S<sub>42</sub>Ge<sub>34</sub>As<sub>24</sub> glass was studied in ML-r²SCAN+D3 (remark: a learned potential made the glass), where its formation energy E<sub>f</sub> equals -0.1 eV/atom.

Within ML-HSE06, the (10-1) facet of nickel strontium uranium oxide (Ni<sub>2</sub>SrUO<sub>6</sub>) [P2<sub>1</sub>/c] (from the bulk band edges) is found to have an ionization energy of 6.3 eV.

Within ML-r²SCAN, CrHf on amorphous ZrO2 (remark: a learned potential made the glass) is found to have an unrelaxed interfacial separation energy per unit area of 4.1 J/m^2.

Within ML-r²SCAN, Hg3MoO6 [P-1] is found to have a Tr(κ<sub>L</sub>)/3 of the isotopically pure material at 300 K (BTE, r2SCAN functional) of 1.5 W m-1 K-1.

Within ML-HSE06, magnesium scandium tin germanide (Mg<sub>4</sub>Sc<sub>8</sub>SnGe<sub>7</sub>) [I4cm] is found to have a predicted E<sub>g</sub> of 0.0 eV.

Within ML-r²SCAN, aluminum bismuth vanadium oxide (AlBiV<sub>2</sub>O<sub>8</sub>) [P-1] is found to have an effective hole mass of 2.6 m0.

The (02-21) facet of KBa<sub>7</sub>Sb<sub>3</sub>O<sub>3</sub> [R3] was studied in ML-r²SCAN+rVV10, where its surface formation energy equals 0.6 J/m^2.

O on Sb's site in Rb3Sb [P63/mmc] (in the growth that favours it most) was studied in ML-r²SCAN+rVV10 with HSE06 band edges (remark: further charges may be stable), where its defect formation energy E^f for a mid-gap Fermi level equals 0.9 eV.

Within ML-PBEsol, the (100) facet of sodium actinium oxide (Na<sub>4</sub>Ac<sub>2</sub>O) [C2/c] is found to have a work function of 2.6 eV.

MgO-Lu<sub>2</sub>O<sub>3</sub>-La<sub>2</sub>O<sub>3</sub> glass (26.4 mol% Lu<sub>2</sub>O<sub>3</sub> and 16.4 mol% La<sub>2</sub>O<sub>3</sub>, balance MgO) was studied in ML-r²SCAN with HSE06's shift (remark: a learned potential made the glass; this method failed a lab check), where its predicted optical gap E<sub>opt</sub> from Tauc extrapolation equals 5.0 eV.

Within an ML model of a learned potential, La<sub>2</sub>O<sub>3</sub>-Al<sub>2</sub>O<sub>3</sub>-Sc<sub>2</sub>O<sub>3</sub>-SiO<sub>2</sub> glass (24.8 mol% Al<sub>2</sub>O<sub>3</sub>, 17.4 mol% Sc<sub>2</sub>O<sub>3</sub> and 16.5 mol% SiO<sub>2</sub>, balance La<sub>2</sub>O<sub>3</sub>) is found to have a ρ<sub>mass</sub> of 4.8 g/cm³.

a-HfO<sub>2</sub> with a largely disordered NiPb overlayer was studied in ML-r²SCAN (remark: a learned potential made the glass; this method failed a lab check), where its effective workfunction Φ<sub>eff</sub> equals 4.2 eV.